| Formula | Space group | Theory | Remark | Result |
|---|---|---|---|---|
| orthorhombic MoPBr<sub>2</sub> | Ama2 | ML-r2SCAN+U+rVV10 | - | ΔH<sub>f</sub> -0.59 eV per atom |
| Ga<sub>0.3125</sub>In<sub>0.6875</sub>P/Ga<sub>0.0625</sub>Al<sub>0.9375</sub>As heterojunction on a (001) AlP<sub>0.625</sub>Sb<sub>0.375</sub> substrate | - | ML-HSE06 + SOC | this method failed a lab check | valence band offset ΔE<sub>v</sub> (positive if lower in Al<sub>0.9375</sub>Ga<sub>0.0625</sub>As) 0.04 eV |